{"compound": "ScYSe₃", "space_group": "R3m, rhombohedral", "method": "ML-r2SCAN+rVV10 and r2SCAN", "average longitudinal optical (LO) phonon energy [meV]": 31}
{"compound": "interface between AgMg(110) and NbN(110)", "method": "ML-r2SCAN+rVV10", "remark": "this method failed a lab check", "contact angle [°]": 5}
{"compound": "AlGaN₂(0001) contacted by Zr₂Pd", "method": "ML-r2SCAN with HSE06 band edges", "remark": "this method failed a lab check", "p-type barrier height [eV]": 2.9}
{"compound": "Gd₄Ga₄O₁₁", "space_group": "Pm, monoclinic", "method": "ML-r2SCAN and PBEsol", "strongest infrared line wavenumber [cm^-1]": 292}
{"compound": "MoIr₂Ge₃", "space_group": "Cmcm, orthorhombic", "method": "ML-DFT (r2SCAN)", "imaginary dielectric function ε2 (interband only) at 1 eV": 25}
{"compound": "Y₂Zn₈Ni₅Ag₂Ir₃", "space_group": "P31m, trigonal", "method": "ML-DFT (r2SCAN)", "reflectance at 633 nm [%]": 63}
{"compound": "SrBeNCl", "space_group": "R3m, rhombohedral", "method": "ML-hybrid DFT (HSE06)", "predicted minimum vertical gap between the valence and conduction bands [eV]": 3.9}
{"compound": "Sc3NbS2C2", "space_group": "P3m1", "method": "ML-DFT (r2SCAN)", "second-order elastic constant C13 [GPa]": 82}
{"compound": "CaYAgTe₃", "space_group": "Cmcm, orthorhombic", "method": "ML-r2SCAN+rVV10", "predicted minimum vertical gap between the valence and conduction bands [eV]": 1.2}
{"compound": "Zr4BeB7", "space_group": "Cmm2", "method": "ML-r2SCAN+rVV10", "second-order elastic constant C33 [GPa]": 459}
{"compound": "Li₃MoO₄F", "space_group": "Pnma, orthorhombic", "method": "ML-r2SCAN shifted to the HSE06 gap", "direct absorption coefficient at 589 nm [per μm]": 0}
{"compound": "Cu₆ZnSn", "space_group": "P-1, triclinic", "method": "ML-DFT (r2SCAN)", "imaginary dielectric function ε2 (interband only) at 1.5 eV": 10}